Values estimated by a neural network (not simulated directly)

Hf3AlIn2B4 [Amm2] by ML-r²SCAN+rVV10 → volume 14.3 Å³ per atom